| compound | space group | case | theory | C_V/V [MJ/(m³ K)] |
|---|---|---|---|---|
| tetragonal GaRbTe2 | I4/mcm, No. 140 | calculated at 300 K | ML-r2SCAN+rVV10 | 1.18 |
| tetragonal Ga2MgTe4 | I-4, No. 82 | calculated at 300 K | ML-r2SCAN+rVV10 | 1.24 |